Estimated by a model fitted to DFT

With estimated r2SCAN+rVV10, we obtain for Cmcm LaRh(111) on Fm-3m GeTe(110) (remark: this method failed a lab check: work of separation) a work of separation of 1.62 J/m².

Calculations on the Nb$_2$GaC(0001) [P6$_3$/mmc]/V$_5$Si$_3$(101) [I4/mcm] interface with estimated r2SCAN+rVV10 yield a work of separation of 4.8 J/m².

With estimated r2SCAN+rVV10, we obtain for P4/nmm ZrS(001) on P63/mmc Ru(0001) a work of separation of 2.24 J/m².

Calculations on Fm-3m Ca(110) on Pm-3m CsCl(110) with estimated r2SCAN+rVV10 (remark: this method failed a lab check: work of separation) yield a work of separation of 0.58 J/m².

Calculations on P63/mmc Be(10-11) on P63/mmc Tm(10-10) with estimated r2SCAN+rVV10 yield a work of separation of 2.87 J/m².

With estimated r2SCAN+rVV10, we obtain for the CaTi$_2$O$_4$(001) [Cmcm]/Cr$_3$C$_2$(001) [Pnma] interface a work of separation of 2.51 J/m².

With estimated r2SCAN+rVV10, we obtain for the Pt$_2$Ge$_3$(100) [Pnma]/PtTe(0001) [R$\bar{3}$m] interface a work of separation of 1.32 J/m².

Calculations on the SiSe$_2$(010) [Ibam]/Sb$_2$Se$_3$(100) [Pnma] interface with estimated r2SCAN+rVV10 yield a work of separation of 0.15 J/m².

Calculations on the GaAs(110) [F$\bar{4}$3m]/AlGaAs$_2$(112) [P$\bar{4}$m2] [zincblende (110)] interface with estimated r2SCAN+rVV10 yield a work of separation of 1.79 J/m².

Calculations on the Bi$_3$Se$_4$(0001) [R$\bar{3}$m]/Mo(110) [Im$\bar{3}$m] interface with estimated r2SCAN+rVV10 yield a work of separation of 2.55 J/m².

With estimated r2SCAN+rVV10, we obtain for the SiS$_2$(010) [Ibam]/Cs$_2$TeBr$_6$(100) [Fm$\bar{3}$m] interface a work of separation of 0.17 J/m².

Calculations on the YGe$_3$(010) [Cmcm]/Zr$_5$Te$_4$(110) [I4/m] interface with estimated r2SCAN+rVV10 yield a work of separation of 1.51 J/m².

With estimated r2SCAN+rVV10, we obtain for the BaZrO$_3$(100) [Pm$\bar{3}$m]/HgCdO$_2$(100) [C2/m] interface a work of separation of 0.93 J/m².

Calculations on the Au(100) [Fm$\bar{3}$m]/BaMoO$_3$(111) [Pm$\bar{3}$m] interface with estimated r2SCAN+rVV10 yield a work of separation of 2.79 J/m².

Calculations on the PrB$_6$(111) [Pm$\bar{3}$m]/ScAl$_3$C$_3$(0001) [P6$_3$/mmc] interface with estimated r2SCAN+rVV10 (remark: this method failed a lab check: work of separation) yield a work of separation of 1.62 J/m².

Calculations on the BeSe(100) [F$\bar{4}$3m]/CaHCl(001) [P4/nmm] interface with estimated r2SCAN+rVV10 yield a work of separation of 0.46 J/m².

Calculations on the NdHg(110) [Pm$\bar{3}$m]/MgPd(110) [Pm$\bar{3}$m] interface with estimated r2SCAN+rVV10 yield a work of separation of 2.01 J/m².

Calculations on the Cu$_3$Au(111) [Pm$\bar{3}$m]/YMg(100) [Pm$\bar{3}$m] interface with estimated r2SCAN+rVV10 yield a work of separation of 2.82 J/m².

With estimated r2SCAN+rVV10, we obtain for the Pt$_2$Ge$_3$(100) [Pnma]/PtSn(10$\bar{1}$1) [P6$_3$/mmc] interface a work of separation of 2.68 J/m².

Calculations on the Mo$_2$B(101) [I4/mcm]/Y$_3$Ge$_4$(001) [Cmcm] interface with estimated r2SCAN+rVV10 yield a work of separation of 3.46 J/m².

With estimated r2SCAN+rVV10, we obtain for the TiRu(111) [Pm$\bar{3}$m]/Ca$_2$SnO$_4$(010) [Pbam] interface (remark: this method failed a lab check: work of separation) a work of separation of 3.34 J/m².

With estimated r2SCAN+rVV10, we obtain for the Li$_2$CO$_3$(001) (zabuyelite type)/Ce(111) interface (remark: this method failed a lab check: a work of adhesion's change between two substrates) a work of separation of 0.54 J/m².

With estimated r2SCAN+rVV10, we obtain for Pnma TiB(001) on R3m RbIO3(11-20) (remark: this method failed a lab check: work of separation) a work of separation of 5.88 J/m².

Calculations on the CuAl$_2$(110) [I4/mcm]/CdSe(0001)B [P6$_3$mc] interface with estimated r2SCAN+rVV10 (remark: this method failed a lab check: work of separation) yield a work of separation of 1.07 J/m².